Q: What does ML-r2SCAN+rVV10 give for Ta₀.₈₈Si₀.₀₈Hf₀.₀₄O₂.₄₄ glass (remark: a learned potential made the glass)?
A: The ΔE_form is -3.05 eV/atom.

Task: estimate the ML-r2SCAN+rVV10 result for Se₀.₆₃Si₀.₂₈Ge₀.₀₉ glass (remark: a learned potential made the glass).
Answer: ΔE_form -0.33 eV/atom

Task: estimate the ML-r2SCAN+rVV10 result for amorphous Ag50Mg24Se26 (remark: a learned potential made the glass).
Answer: ΔE_form -0.38 eV/atom

Task: estimate the ML-r2SCAN result for amorphous Hf64Co13Zr14Al9 (remark: a learned potential made the glass).
Answer: ΔE_form -0.06 eV/atom